Estimates for ideal, clean interfaces

At the ML-r2SCAN+rVV10 level, Cmcm BaPd (010) deposited on Fm3̄m AgBr (100) (remark: this method failed a lab check: work of separation) shows a work of separation W_sep of 1.2 J/m².
At the ML-r2SCAN+rVV10 level, Im3̄m Cr (110) deposited on C222₁ Y₃TaO₇ (110) (remark: this method failed a lab check: work of separation) shows a work of separation W_sep of 2 J/m².
According to ML-r2SCAN+rVV10, Na(110) on VC(110) (rock salt structure) (remark: this method has passed no lab check, and failed one on pairs that react) has a work of separation W_sep of 1.8 J/m².
At the ML-r2SCAN+rVV10 level, Fd3̄m ScNi₂ (111) deposited on R3̄m YOF (0001) (remark: this method failed a lab check: work of separation) shows a work of separation W_sep of 0.9 J/m².
At the ML-r2SCAN+rVV10 level, Pnma NdScO3(001) on R-3m Ba3Nb2O8(01-12) shows a work of separation W_sep of 1.4 J/m².
According to ML-r2SCAN+rVV10, Pm-3m HoTl(110) on I41/amd TiO2(112) (remark: this method failed a lab check: work of separation) has a work of separation W_sep of 1.9 J/m².
According to ML-r2SCAN+rVV10, Fm3̄m Co (110) deposited on P6₃/m Nb₃S₄ (101̄0) has a work of separation W_sep of 2.1 J/m².
According to ML-r2SCAN+rVV10, Fm-3m Al(111) on Fm-3m SrTe(100) (remark: this method failed a lab check: work of separation) has a work of separation W_sep of 0.5 J/m².
At the ML-r2SCAN+rVV10 level, Pm3̄m RuAl (100) deposited on P2₁3 RuSi (100) (remark: this method failed a lab check: work of separation) shows a work of separation W_sep of 4.9 J/m².
According to ML-r2SCAN+rVV10, Pm-3n Nb3Au(110) on P63/mmc Re(0001) has a work of separation W_sep of 5.1 J/m².
At the ML-r2SCAN+rVV10 level, P6₃/mmc Ti₂AlN (0001) deposited on I4̄2d AgGaTe₂ (101) (remark: this method failed a lab check: work of separation) shows a work of separation W_sep of 2.9 J/m².
At the ML-r2SCAN+rVV10 level, P-4m2 HgCdTe2(112) [zincblende (110)] on P-4m2 Ga2AsP(100) [zincblende (110)] shows a work of separation W_sep of 0.6 J/m².
According to ML-r2SCAN+rVV10, P-3m1 Ta2C(0001) on P63/mmc MoS2(0001) (remark: this method failed a lab check: work of separation) has a work of separation W_sep of 2.3 J/m².
At the ML-r2SCAN+rVV10 level, F4̄3m ZrCoBi (100) deposited on I4/mmm Sr₂TiO₄ (001) shows a work of separation W_sep of 1 J/m².
According to ML-r2SCAN+rVV10, P6/mmm LaGa2(0001) on Fm-3m Al(100) has a work of separation W_sep of 2.1 J/m².
At the ML-r2SCAN+rVV10 level, F4̄3m NiMnSb (100) deposited on P2₁3 RhSi (100) shows a work of separation W_sep of 2.9 J/m².